CuAu(101)/Ti₂N(110) interface by ML-r²SCAN+rVV10 (remark: this method failed a lab check) => interfacial work of separation 3.18 J m⁻²
Pt(111)/TiSi(110) interface by ML-r²SCAN+rVV10 (remark: this method failed a lab check) => interfacial work of separation 4.41 J m⁻²
Pt₃Sn(111)/Ni₂Si(100) interface by ML-r²SCAN+rVV10 (remark: this method failed a lab check) => interfacial work of separation 3.21 J m⁻²
Zn(0001)/BaO(110) interface by ML-r²SCAN+rVV10 (remark: this method failed a lab check) => interfacial work of separation 1.16 J m⁻²
Hf(0001)/WO₃(001) interface by ML-r²SCAN+rVV10 (remark: this method failed a lab check) => interfacial work of separation 3.58 J m⁻²
Ni(001)/IrSi(010) interface by ML-r²SCAN+rVV10 (remark: this method failed a lab check) => interfacial work of separation 4.44 J m⁻²
Tl(0001)/HfC(110) interface by ML-r²SCAN+rVV10 (remark: this method failed a lab check) => interfacial work of separation 2.09 J m⁻²
Co(0001)/TeO₂(100) interface by ML-r²SCAN+rVV10 (remark: this method failed a lab check) => interfacial work of separation 1.10 J m⁻²
CuPd(110)/Nb₂O₅(100) interface by ML-r²SCAN+rVV10 (remark: this method failed a lab check) => interfacial work of separation 1.05 J m⁻²
Pt(111)/TiC(001) interface by ML-r²SCAN+rVV10 (remark: this method failed a lab check) => interfacial work of separation 3.34 J m⁻²
Co(0001)/B-terminated W₂B(001) interface by ML-r²SCAN+rVV10 (remark: this method failed a lab check) => interfacial work of separation 4.55 J m⁻²
CuZn(110)/MgF₂(100) interface by ML-r²SCAN+rVV10 (remark: this method failed a lab check) => interfacial work of separation 0.27 J m⁻²
Ni(111) on TiAl-ended Ti3AlN(111) (antiperovskite structure) by ML-r²SCAN+rVV10 (remark: this method failed a lab check) => interfacial work of separation 5.24 J m⁻²
Ti(0001)/HfN(001) interface by ML-r²SCAN+rVV10 (remark: this method failed a lab check) => interfacial work of separation 3.49 J m⁻²
Ta(110)/HfGeO₄(001) interface by ML-r²SCAN+rVV10 (remark: this method failed a lab check) => interfacial work of separation 2.92 J m⁻²
K(110)/Pd₂Si(11−21) interface by ML-r²SCAN+rVV10 (remark: this method failed a lab check) => interfacial work of separation 1.28 J m⁻²
K(110)/LiF(001) interface by ML-r²SCAN+rVV10 (remark: this method failed a lab check) => interfacial work of separation 0.19 J m⁻²
Pb(001) on VB(101) (CrB structure) by ML-r²SCAN+rVV10 (remark: this method failed a lab check) => interfacial work of separation 1.75 J m⁻²
Sr(111)/V₂C(110) interface by ML-r²SCAN+rVV10 (remark: this method failed a lab check) => interfacial work of separation 1.98 J m⁻²
Pb(111) on InTaO4(010) (wolframite structure) by ML-r²SCAN+rVV10 (remark: this method failed a lab check) => interfacial work of separation 0.68 J m⁻²
Pb(001)/SnO₂(110) interface by ML-r²SCAN+rVV10 (remark: this method failed a lab check) => interfacial work of separation 1.05 J m⁻²
Al(111)/MgF₂(100) interface by ML-r²SCAN+rVV10 (remark: this method failed a lab check) => interfacial work of separation 0.20 J m⁻²
CoAl(110)/BaF₂(111) interface by ML-r²SCAN+rVV10 (remark: this method failed a lab check) => interfacial work of separation 0.53 J m⁻²
Zn(0001)/quartz-structured GeO₂(0001) interface by ML-r²SCAN+rVV10 (remark: this method failed a lab check) => interfacial work of separation 0.33 J m⁻²
Pb(001)/B-terminated W₂B(001) interface by ML-r²SCAN+rVV10 (remark: this method failed a lab check) => interfacial work of separation 1.41 J m⁻²
Bi(0001) on TiAl-ended Ti3AlN(001) (antiperovskite structure) by ML-r²SCAN+rVV10 (remark: this method failed a lab check) => interfacial work of separation 1.28 J m⁻²
Na(110) on Nb2O5(110) (B-type pentoxide structure) by ML-r²SCAN+rVV10 (remark: this method failed a lab check) => interfacial work of separation 1.36 J m⁻²
TiN(001) on CaMoO4(001) (scheelite structure) by ML-r²SCAN+rVV10 (remark: this method failed a lab check) => interfacial work of separation 0.91 J m⁻²
Au(111)/MgCO₃(10−14) interface by ML-r²SCAN+rVV10 (remark: this method failed a lab check) => interfacial work of separation 0.44 J m⁻²
Ba(110)/RhSi(110) interface by ML-r²SCAN+rVV10 (remark: this method failed a lab check) => interfacial work of separation 2.12 J m⁻²
Ca(001)/C-terminated WC(0001) interface by ML-r²SCAN+rVV10 (remark: this method failed a lab check) => interfacial work of separation 3.63 J m⁻²
Co(0001)/Mo-terminated Mo₃Si(110) interface by ML-r²SCAN+rVV10 (remark: this method failed a lab check) => interfacial work of separation 4.43 J m⁻²